Estimated by a model fitted to DFT

Compound  Space group  Case  Method  Remark  Result
4H-carborundum  P6_3mc, no. 186  P–La defect pair (P_C–La_Si)  estimated HSE06  shallow levels aren't counted  transition level ε(1+/0) measured from the VBM 0.81 eV
sapphire (aluminium oxide)  -  Li–C defect pair (Li_Al–C_Al)  surrogate HSE06  shallow levels aren't counted  transition level ε(0/1-) measured from the VBM 1.48 eV
rock-salt magnesia  -  La–In defect pair (La_Mg–In_Mg)  ML-predicted HSE06  shallow levels aren't counted  transition level ε(1+/0) measured down from the CBM 0.38 eV
hexagonal molybdenum(IV) sulfide  P6_3/mmc, no. 194  migration of the W interstitial, bulk 2H, q=+1  ML-predicted r2SCAN  -  migration barrier 1.43 eV
monoclinic hafnium zirconate  Pc, no. 7  C–Ta defect pair (C_i–Ta_Hf), ordered alloy  ML-HSE06  -  pairing energy (positive means attraction) for Ta_Hf′′′ + C_i′′ → (Ta_Hf-C_i)′′′′′ 0.26 eV
hexagonal gallium(III) nitride  -  Ga–Ga defect pair (Ga_i–Ga_i)  estimated HSE06  shallow levels aren't counted  transition level ε(5+/4+) measured from the VBM 0.84 eV
monoclinic hafnium dioxide  P2_1/c, no. 14  Ti–Nb defect pair (Ti_Hf–Nb_Hf)  surrogate HSE06  shallow levels aren't counted  transition level ε(1+/0) measured from the VBM 3.48 eV
cubic diamond (carbon)  -  Sb–Br defect pair (Sb_C–Br_C)  ML-estimated HSE06  -  pairing energy (positive means attraction) for Br_C^{••} + Sb_C^{•} → (Br_C-Sb_C)^{•••} -2.44 eV